Estimates, from a fitted model

Columns: ML-estimated band gap [eV]; ML-estimated formation enthalpy [eV per atom]; ML-estimated modulus of rigidity [GPa]; ML-estimated point of fusion [K]
SrPtF6: 3.4 -2.54 12.5 820
NdPS: 1.3 -1.78 47.5 1900
Cmcm RbNdCdTe3: 1.8 -1.21 12.2 1300
Ca4Sb2Si: 0.8 -0.92 26.1 1600
MgAs2Ge: 1.5 -0.34 27.4 1100
Ge0.87O0.13: 0.78 -0.26 38.3 840
BaLa3NiBiO8: 2.3 -2.80 57 1900
La1.84Sr0.16O3: 5.5 -3.70 49.8 2300
KDyO2: 5.7 -3.08 55 2200
GaAgO3: 2.0 -1.04 45.1 1100
Cu1.95Zn1.06Mn0.04Sn0.96Se4: 1.1 -0.49 24.6 1100
Y0.88Rh0.12TaO4: 3.3 -3.40 78 2200
Ir0.37Li0.63B3: 1.8 -0.32 109 2000
PHWO6: 3.8 -2.08 31.5 970
In1.96K0.04Se3: 1.7 -0.63 13.7 1100
Bi0.46Sb1.54Se2.54S0.46: 1.0 -0.26 16.6 860